Surrogate-model predictions

zinc monoxide, Be at an interstitial site neighboring Ni at an interstitial site (Be_i–Ni_i)
functional: surrogate HSE06
remark: shallow levels aren't counted
transition level above valence band (+2/0): 2.44 eV

monoclinic hafnium(IV) oxide (space group No. 14), Li substitutional on Hf neighboring Li at an interstitial site (Li_Hf–Li_i)
functional: ML-predicted HSE06
binding energy (positive if they attract) (Li_Hf(0) + Li_i(+1) → Li_Hf–Li_i(+1)): 0.87 eV

monoclinic zirconium(IV) oxide (space group No. 14), Mg interstitial migration, monoclinic, neutral charge state
functional: estimated HSE06
migration barrier: 2.02 eV

diamond cubic Si (space group Fd-3m), interstitial Cl next to interstitial vanadium (V, which isn't a vacancy)
functional: ML-predicted HSE06
binding energy (positive if they attract) (Cl_i(+1) + vanadium_i(0) → Cl_i–vanadium_i(+1)): 1.07 eV

aluminium nitride, H at an interstitial site neighboring the N self-interstitial (H_i–N_i)
functional: ML-HSE06
binding energy (positive if they attract) (between neutral defects): 3.86 eV

CaF2 (space group Fm-3m), Zn on Ca's site next to interstitial Cl
functional: surrogate HSE06
remark: shallow levels aren't counted
transition level below conduction band (0/-1): 5.09 eV

α-Al2O3 (space group R-3c), Be on Al's site next to Li on Al's site
functional: surrogate HSE06
binding energy (positive if they attract) (Be_Al(-1) + Li_Al(-2) → Be_Al–Li_Al(-3)): -0.94 eV

4H-carborundum, Sn substitutional on C neighboring Be at an interstitial site (Sn_C–Be_i)
functional: ML-estimated HSE06
binding energy (positive if they attract) (Sn_C(0) + Be_i(0) → Sn_C–Be_i(0)): 0.54 eV

monoclinic ordered Hf0.5Zr0.5O2 (space group No. 7), Lu interstitial migration, ordered ferroelectric, 1+ charge state
functional: surrogate r²SCAN
migration barrier: 1.94 eV

indium monophosphide, Cu at an interstitial site neighboring the P self-interstitial (Cu_i–P_i)
functional: ML-predicted HSE06
binding energy (positive if they attract) (between neutral defects): 1 eV

aluminium arsenide, Ru interstitial migration, 4+ charge state
functional: surrogate r²SCAN
migration barrier: 2.09 eV

h-boron nitride, Lu substitutional on B neighboring a Sr substitutional on B (Lu_B–Sr_B)
functional: estimated HSE06
remark: shallow levels aren't counted
transition level above valence band (0/-1): 2.68 eV

SiGe (space group F-43m), Zr migration by the interstitial mechanism, ordered zinc-blende, charge +2
functional: ML-HSE06
migration barrier: 2.04 eV

β-Ga2O3 (space group C2/m), N on O's site next to interstitial N
functional: estimated HSE06
binding energy (positive if they attract) (N_O(+1) + N_i(+1) → N_O–N_i(+2)): 1.17 eV

gallium mononitride, As substitutional on Ga neighboring a N monovacancy (As_Ga–V_N)
functional: ML-predicted HSE06
remark: shallow levels aren't counted
transition level above valence band (+1/0): 2.76 eV

rutile titanium(IV) oxide (space group No. 136), P substitutional on Ti neighboring a S substitutional on O (P_Ti–S_O)
functional: ML-HSE06
remark: shallow levels aren't counted
transition level above valence band (+7/+5): 1.05 eV